| compound | space group | case | theory | surface energy per unit area [J/m^2] |
|---|---|---|---|---|
| MgMnHfSe₄ | Imma | (101) face | ML-r2SCAN+rVV10 | 0.61 |
| LiTh2S3 | P-3m1 | (10-12) surface | ML-r2SCAN | 0.64 |
| Y₂AgTe₄ | Fd3̄m | (311) face | ML-r2SCAN | 0.42 |
| Na₃LiAl₃GaSe₂S₆ | P3 | (101̄0) face | ML-r2SCAN | 0.46 |
| SrAl2ThO6 | P4/nbm | (001) surface | ML-r2SCAN | 1.46 |
| SrPb3S4 | R-3m | (10-17) surface | ML-r2SCAN+rVV10 | 0.47 |
| YAlTeS₂ | Pnma | (110) face | ML-r2SCAN+rVV10 | 0.63 |
| ZnAs2 | P41212 | (110) surface | ML-r2SCAN | 0.58 |
| Heusler HoCu₂In | - | (111) face | ML-r2SCAN | 1.48 |
| Ta₄AuGaC₂ | P6̄m2 | (101̄0) face | ML-r2SCAN | 2.07 |
| Sr₂GeO₄ (strontium orthogermanate) | I4/mmm | (001) face | ML-r2SCAN | 0.71 |
| Ta₃FeN | Pm3̄m | (210) face | ML-r2SCAN+rVV10 | 2.94 |
| Zr₃In | Pm3̄n | (211) face | ML-r2SCAN | 1.69 |
| Rb₂SnTe₃ | P1̄ | (011̄) face | ML-r2SCAN | 0.12 |
| Ca₅Mn₄Fe₂Ir₂O₂₀ | R3m | (101̄4) face | ML-r2SCAN | 1.37 |
| RaY₂Te₄ | Pnma | (001) face | ML-r2SCAN+rVV10 | 0.60 |
| Fe(NO₃)₂ (iron(II) nitrate) | Pa3̄ | (110) face | ML-r2SCAN | 0.30 |
| PtPb2Bi2 | P4bm | (110) surface | ML-r2SCAN | 0.40 |
| Tl₂Sn₂TaO₅ | P2₁/c | (201̄) face | ML-r2SCAN | 0.25 |
| La₂Ge₃Si | Imm2 | (100) face | ML-r2SCAN | 0.64 |
| NpTaO₆ | C2/m | (100) face | ML-r2SCAN+rVV10 | 0.49 |
| Pt5HgGa4 | P4/mmm | (212) surface | ML-r2SCAN | 1.01 |
| Na8Sb2S | C2/m | (20-1) surface | ML-r2SCAN+rVV10 | 0.37 |
| NiLu₃Ga₈Sb₁₂ | P1 | (001) face | ML-r2SCAN+rVV10 | 0.73 |